Surrogate-model predictions

When the Ti_Hf-Li_i complex in HfO2 [Pca21] is calculated with estimated HSE06 (remark: shallow levels aren't counted), the transition level for -1/-3 relative to the VBM is 5.97 eV.